# Machine-learning estimates for materials that may not exist

[ML-r2SCAN+rVV10] La3Ni2RhPt6 in R-3m: bulk modulus B = 169 GPa
[ML-r2SCAN+rVV10] Fr2Cs2HfTiO6 in Cmcm: bulk modulus B = 41 GPa
[ML-r2SCAN] AcGa2Ge2 in Pn-3m: bulk modulus B = 65 GPa
[ML-r2SCAN] BeAl2SiAs4 in I-4: bulk modulus B = 79 GPa
[ML-r2SCAN] Na2Ga2W3TeO16 in P2: bulk modulus B = 120 GPa
[ML-r2SCAN] Mg4N2Cd in Cmcm: bulk modulus B = 81 GPa
[ML-r2SCAN+rVV10] Mg4ZnS5 in R3m: bulk modulus B = 64 GPa
[ML-r2SCAN+rVV10] Cs2SiSe2S in C2/m: bulk modulus B = 16 GPa